Crystal, Method, Remark, Unrelaxed W_sep [J/m^2]
largely disordered AlRe/SiO₂ interface, ML-r²SCAN, a learned potential made the glass, 1.58
AlHf/ZrO₂ interface, ML-r²SCAN, a learned potential made the glass, 3.16
Sc₃Ag/ZrO₂ interface, ML-r²SCAN, a learned potential made the glass, 4.62
"crystalline Ta₃Zr/HfO₂ interface, with 7 interfacial O atoms per nm²", ML-r²SCAN, a learned potential made the glass, 2.65
crystalline HfTlN₂/HfO₂ interface, ML-r²SCAN, a learned potential made the glass, 1.77
Zr₃Ti/Al₂O₃ interface, ML-r²SCAN, a learned potential made the glass, 3.87
"crystalline Zr/HfSiO₄ interface, with 7 interfacial O atoms per nm²", ML-r²SCAN, a learned potential made the glass, 1.93
TiSi on amorphous ZrO2, ML-r²SCAN, a learned potential made the glass, 2.46
RuPt on amorphous HfO2, ML-r²SCAN, a learned potential made the glass, 1.76
"crystalline AgTi/HfO₂ interface, with 7 interfacial O atoms per nm²", ML-r²SCAN, a learned potential made the glass, 3.81
Al3Zr on amorphous HfO2, ML-r²SCAN, a learned potential made the glass, 1.98
Ir₃Ni/Al₂O₃ interface, ML-r²SCAN, a learned potential made the glass, 1.50
largely disordered Cr3Ti on amorphous ZrO2, ML-r²SCAN, a learned potential made the glass, 4.25
crystalline Ir₃Ni/ZrO₂ interface, ML-r²SCAN, a learned potential made the glass, 1.50
AuZr/HfSiO₄ interface, ML-r²SCAN, a learned potential made the glass, 1.86
Au₃Ti/SiO₂ interface, ML-r²SCAN, a learned potential made the glass, 0.58
crystalline Mo3Ru on amorphous ZrO2, ML-r²SCAN, a learned potential made the glass, 2.86
crystalline Nb3YN4 on amorphous HfSiO4, ML-r²SCAN, a learned potential made the glass, 1.38
crystalline NbTaC2 on amorphous Al2O3 with 2 O/nm² between them, ML-r²SCAN, a learned potential made the glass, 2.75
ZrN/Al₂O₃ interface, ML-r²SCAN, a learned potential made the glass, 2.09
crystalline Nb3HfC4 on amorphous ZrO2, ML-r²SCAN, a learned potential made the glass, 1.91
crystalline Pt₃Nb/SiO₂ interface, ML-r²SCAN, a learned potential made the glass, 1.37
crystalline Mo3NbN4 on amorphous HfO2, ML-r²SCAN, a learned potential made the glass, 2.17
WCa/HfO₂ interface, ML-r²SCAN, a learned potential made the glass, 2.71